Values estimated by a neural network for known or invented materials:

zinc telluride (111)A grown on triclinic HZO(110) [baddeleyite (110)]; ML-r²SCAN+rVV10 with HSE06 band edges; valence band step from HfZrO₄ to ZnTe: 3.03 eV